{"formula": "TbNb25S49", "sg": "P-1", "xc": "ML-DFT-r2SCAN", "formation energy [eV/atom]": -1.3}
{"formula": "amorphous Cu82Al18 oxide", "xc": "ML-DFT-r2SCAN", "remark": "a learned potential made the glass", "static dielectric constant": 12}
{"formula": "TiGa3 on CdS(000-1)", "xc": "ML-DFT-r2SCAN", "interface energy [J/m²]": 0.5}
{"formula": "Ga5Ni3Er2", "sg": "#72", "case": "(110) face", "xc": "ML-RPBE", "adsorption energy of CH3 by RPBE [eV]": 0.7}
{"formula": "IrY2", "sg": "#225", "case": "(110) face", "xc": "ML-DFT-r2SCAN", "work function [eV]": 3.0}
{"formula": "hexagonal vanadium aluminum carbide (0001) covered by tetragonal Ta3B2(111), coincidence cell 2", "xc": "ML-r2SCAN+rVV10", "remark": "this method failed a lab check", "work of separation [J/m²]": 5.5}
{"formula": "ZnRuTeO6", "sg": "P42nm", "case": "temperature: 300", "xc": "ML-DFT-r2SCAN", "mean lattice thermal conductivity with one isotope of each element at 300 K by the Boltzmann equation in r2SCAN [W/(m K)]": 18}
{"formula": "As", "sg": "#194", "case": "dilute F on a lattice site (F_As)", "xc": "ML-r2SCAN+rVV10", "heat of solution from its element [eV]": 0.1}
{"formula": "amorphous 97SiO2·3TiO2", "xc": "an ML model of a learned potential", "density [g/cm³]": 2.2}
{"formula": "B1 cadmium oxide (100) contacted by cubic V3Sn(100)", "xc": "ML-r2SCAN+rVV10 with HSE06 band edges", "remark": "this method failed a lab check", "electron barrier [eV]": -1.0}
{"formula": "CoMn2Ge", "sg": "#129", "xc": "ML-DFT-r2SCAN", "bulk modulus [GPa]": 113}
{"formula": "SrCa3Se4", "sg": "Cmmm", "xc": "ML-DFT-HSE06", "electronic permittivity": 4.9}
{"formula": "BiCa2SbO6", "sg": "#146", "xc": "ML-DFT-HSE06", "predicted band gap [eV]": 3.9}
{"formula": "TlCsBr4", "sg": "#14", "xc": "ML-DFT-r2SCAN", "electronic permittivity by r2SCAN": 3.4}
{"formula": "C13H21NaO4", "sg": "#2", "xc": "ML-DFT-r2SCAN", "electronic permittivity by r2SCAN": 2.4}
{"formula": "zinc oxide (0001) with a zirconium monogermanide overlayer", "xc": "ML-r2SCAN with HSE06 band edges", "remark": "this method failed a lab check", "electron barrier [eV]": -0.8}
{"formula": "amorphous Ga83Mg17 oxide", "xc": "ML-r2SCAN+rVV10", "remark": "a learned potential made the glass", "density [g/cm³]": 4.9}
{"formula": "ordered Mg0.5Cd0.5GeAs2", "sg": "#82", "case": "(100) face", "xc": "ML-DFT-r2SCAN", "adsorption energy of CH3 by r2SCAN [eV]": 0.5}
{"formula": "Al0.0625Ga0.9375As0.3125P0.6875/InAs0.5625P0.4375 interface (substrate: InP(001))", "xc": "ML-HSE06 + spin-orbit coupling", "remark": "this method failed a lab check", "hole barrier from the first layer into the second [eV]": 0.1}
{"formula": "RaCaB6O11", "sg": "R-3", "xc": "ML-DFT-HSE06", "predicted band gap [eV]": 7.0}
{"formula": "CoZn3Ca5O10", "sg": "#161", "xc": "ML-DFT-r2SCAN", "remark": "without LO-TO splitting", "highest zone-center phonon [cm-1]": 630}
{"formula": "aluminum(111)/cubic perovskite-structured potassium tantalate (110)", "xc": "ML-r2SCAN+rVV10 with HSE06 band edges", "electron barrier [eV]": -0.6}
{"formula": "Bi3Sc5", "sg": "#62", "xc": "ML-DFT-r2SCAN", "mean linear thermal expansion at 300 K [ppm/K]": 14}
{"formula": "gallium nitride (10-10) with a Ta3Au overlayer", "xc": "ML-r2SCAN with HSE06 band edges", "remark": "this method failed a lab check", "electron barrier [eV]": 0.7}